These calculated values have been blurred a little, so none is exact

Formula & Space group & Case & Method & Remark & Result \\
\hline
β-gallium sesquioxide & C2/m, No. 12 & Asᵢ migration, q = +5 & approximate r²SCAN & r2SCAN's barrier changed by +0.31 eV from the smaller supercell to the larger, so it may not be converged in the cell's size; In r2SCAN a form with the displaced host atom further from the guest, or the host further rearranged, lies up to 0.4 eV below the lowest compact form & [0 0 1] migration barrier 1.55 eV \\
C-type yttrium sesquioxide & - & calcium–nitrogen defect pair (CaY–NO) & approximate HSE06 & - & (1-/2-) charge transition level below the CBM 2.23 eV \\
HfSiO4 & I41/amd & N on O's site next to interstitial H & approximate HSE06 & N_O–H_i(+6) may not be converged; the host may rearrange around N_O–H_i(+6) & (6+/2+) charge transition level above the VBM 0.47 eV \\
monoclinic ordered Hf₀.₅Zr₀.₅O₂ & Pc, No. 7 & fluorine-for-oxygen substitution (FO), compositionally ordered alloy & approximate HSE06 & - & (1+/0) charge transition level above the VBM 5.49 eV \\
diamond cubic elemental silicon & Fd-3m, No. 227 & arsenic–chlorine defect pair (As_Si–Clᵢ) & approximate HSE06 & - & (2+/0) charge transition level above the VBM 0.09 eV \\
o-hafnium(IV) oxide & Pca2₁, No. 29 & hydrogen–hydrogen defect pair (Hᵢ–Hᵢ) & approximate HSE06 & - & binding energy E_b (neutral pair from neutral constituents, positive = bound) 3.36 eV \\
zinc-blende InP & F-43m & S on P's site next to a vacancy of In & approximate HSE06 & S_P–v_In(+1) can rearrange into a lower defect; S_P–v_In can rearrange into a lower defect; v_In(0) can rearrange into a lower defect; the host may rearrange around v_In(0); v_In can rearrange into a lower defect & binding energy E_b (S_P (q = +1) + Va_In (q = 0) ⇌ (S_P-Va_In) (q = +1), positive = bound) -0.05 eV \\
GaAs & F-43m & vanadium migration by the interstitial mechanism, zinc-blende, charge +2, unpaired electrons: 3 & approximate r²SCAN & - & barrier to long-range migration in three dimensions 1.81 eV \\
diamond (carbon) & - & sulfur–vacancy pair (SC–VC) & approximate HSE06 & - & binding energy E_b (S_C (q = 0) + Va_C (q = -1) ⇌ (S_C-Va_C) (q = -1), positive = bound) 9.37 eV \\
bixbyite diindium trioxide & Ia-3, No. 206 & tin–fluorine defect pair (Sn_In–Fᵢ) & approximate HSE06 & F_i can rearrange into a lower defect & binding energy E_b (Sn_In (q = +1) + Fᵢ (q = -1) ⇌ (Sn_In-Fᵢ) (q = 0), positive = bound) 0.54 eV \\
4H-carborundum & - & aluminum–silicon defect pair (AlSi–SiC) & approximate HSE06 & - & binding energy E_b (Al_Si (q = 0) + Si_C (q = +1) ⇌ (Al_Si-Si_C) (q = +1), positive = bound) 1.43 eV \\
α-quartz silicon(IV) oxide & P3₂21, No. 154 & carbon–zirconium defect pair (CO–ZrSi) & approximate HSE06 & C_O–Zr_Si(+2) may not be converged; the host may rearrange around C_O–Zr_Si(+1) & (2+/1+) charge transition level above the VBM 2.48 eV \\
hexagonal lanthanum sesquioxide & P-3m1, No. 164 & Pdᵢ migration, q = 0 & approximate r²SCAN & - & migration energy in the (0 0 1) plane 0.25 eV \\
2H-tungsten(IV) selenide & P6₃/mmc, No. 194 & oxygen–vacancy defect pair (OSe–VSe) & approximate HSE06 & - & binding energy E_b (O_Se (q = 0) + Va_Se (q = 0) ⇌ (O_Se-Va_Se) (q = 0), positive = bound) 0.21 eV \\
m-zirconium(IV) oxide & - & carbon–strontium defect pair (CO–SrZr) & approximate HSE06 & - & binding energy E_b (C_O (q = 0) + Sr_Zr (q = -2) ⇌ (C_O-Sr_Zr) (q = -2), positive = bound) 0.14 eV \\
rhombohedral LaAlO3 & R-3c & F on O's site next to a vacancy of O & approximate HSE06 & - & binding energy E_b (F_O (q = +1) + Va_O (q = +1) ⇌ (F_O-Va_O) (q = +2), positive = bound) -0.03 eV \\